# Neural-network predictions for possibly hypothetical materials (not calculations)

formula & symmetry & case & theory & remark & trap level E$_{t}$ − E$_{v}$ (0/-) [eV] \\
\hline
BiOAt & P4/nmm & Pd-for-Bi substitution ($\mathrm{Pd_{Bi}}$) & ML-DD-RSH-CAM & further charges may be stable & 0.36 \\
PbS & Fm$\bar{3}$m & N-for-S substitution ($\mathrm{N_{S}}$) & ML-r²SCAN+rVV10 with HSE06 band edges & further charges may be stable & 0.00 \\
NaCuHfS$_{3}$ & Cmcm & vacant Na site ($\mathrm{Va_{Na}}$) & ML-HSE06 hybrid DFT & further charges may be stable & 0.00 \\
Ca$_{2}$HoZr$_{2}$AsO$_{10}$ & P6$_{3}$/mmc & vacant As site ($\mathrm{Va_{As}}$) & ML-HSE06 hybrid DFT & further charges may be stable; 4f levels left out & 1.69 \\
Mg2ThSi8O20 & I422 & La on Th's site & ML-HSE06 hybrid DFT & further charges may be stable & 1.19 \\
Ca$_{2}$SiSe$_{4}$ & Pnma & Ta-for-Si substitution ($\mathrm{Ta_{Si}}$) & ML-r²SCAN+rVV10 with HSE06 band edges & further charges may be stable & 3.01 \\
SiP$_{2}$O$_{7}$ & P6$_{3}$/m & Sb-for-Si substitution ($\mathrm{Sb_{Si}}$) & ML-r²SCAN with HSE06 band edges & further charges may be stable & 4.52 \\
Na$_{3}$SbO$_{3}$ & I$\bar{4}$3m & Ce-for-Na substitution ($\mathrm{Ce_{Na}}$) & ML-r²SCAN with HSE06 band edges & further charges may be stable & 3.24 \\
Mg$_{2}$PN$_{3}$ & Cmc2$_{1}$ & Mo-for-Mg substitution ($\mathrm{Mo_{Mg}}$) & ML-DD-RSH-CAM & further charges may be stable & 4.88 \\
AgBiGe$_{2}$O$_{6}$ & C2/c & Al-for-Ge substitution ($\mathrm{Al_{Ge}}$) & ML-r²SCAN with HSE06 band edges & further charges may be stable & 0.91 \\
ordered Mg$_{0.75}$Zn$_{0.25}$O & Pm$\bar{3}$m & Cl-for-O substitution ($\mathrm{Cl_{O}}$) & ML-HSE06 hybrid DFT & further charges may be stable & 4.44 \\
Sr4ZrN4 & P-1 & Y on Sr's site & ML-r²SCAN with HSE06 band edges & further charges may be stable & 2.20 \\